Estimates, from a fitted model

# ML-estimated volume per atom [Å³ per atom]; ML-estimated enthalpy of formation [eV/at.]; ML-estimated bulk modulus [GPa]
LaRh6P4 | 14.77 -0.94 189
ZrH2C4S3 [P21/c, no. 14] | 17.32 -0.27 13.7
ytterbium nickel gallium germanide YbNiGa4Ge2 | 17.93 -0.44 85
K3Ge2Br7 | 33.8 -1.29 11.9
H10WC2S3N2I | 13.36 -0.25 14.3
K2NdCrSiSe6 | 27.2 -1.27 29.4
Rb6Ho21Se34Cl [C2/m] | 29.2 -2.04 41.3
LiYbSn [P-6m2] | 24.1 -0.64 41.6
NaH5C6SBr2O4 [P21/c, no. 14] | 13.59 -0.57 12.4
SC6N2F4 | 13.07 -0.43 9.6
La-Al compound La2Al | 30.4 -0.32 43.2
Ba3SiP3 | 30.2 -1.14 39.4
Se3N2O14 [Cc, no. 9] | 14.38 -0.45 18.5
AgTe3Br | 31.2 -0.17 22.5
NbAs2HO8 | 13.35 -1.75 33.4
TiP5 | 16.62 -0.47 76
Cs-Pb compound CsPb2 [Imma, no. 74] | 41.8 -0.28 16.4
Tl-Co compound TlCo | 17.61 0.23 84
P3BiSe6 | 25.9 -0.19 25.3
Fe2SnMn2O6F2 | 11.66 -2.07 130
K2MoI5O | 35.8 -1.16 13.0
calcium europium zirconium oxide Ca0.91Eu0.09ZrO3 | 13.00 -3.68 155
NiB2F8 [P21/c, no. 14] | 11.30 -2.77 25.9
CrF5H4MnO2 | 10.38 -2.08 46.1
GdSc2PRh | 20.0 -1.13 96
terbium praseodymium molybdenum oxide Tb0.54Pr5.46Mo8O33 | 15.01 -2.67 70
barium zinc nitride BaZn2N2 | 15.41 -0.46 90
holmium neodymium aluminum oxide Ho2Nd2Al2O9 | 13.06 -3.74 155
cerium arsenide CeAs2 | 23.5 -1.14 73
Cs2Er3S6 | 28.0 -2.15 46.7
TeH6Tb2Se2NO8 | 12.28 -1.56 46.7
Pr2B5K7C4O14 | 15.43 -2.24 44.3